Machine-learning estimates, not calculations

formula, space group, case, method, remark, result
zincblende carborundum, -, Cl–N defect pair (ClC–NC), ML-HSE06 hybrid DFT, shallow levels aren't counted, transition level above valence band (+2/+1) 1.95 eV
MgO (magnesia), -, B–Cd defect pair (BMg–CdMg), ML-predicted HSE06 hybrid DFT, -, binding energy (positive if they attract) (between neutral defects) 0.75 eV
Si2N2O, Cmc21, "Co migration by the interstitial mechanism, orthorhombic, charge +3", ML-r2SCAN meta-GGA, -, migration barrier 0.6 eV
zinc-blende AlAs, F-43m, C on As's site next to Cl on As's site, estimated HSE06 hybrid DFT, shallow levels aren't counted, transition level above valence band (+1/0) 1.62 eV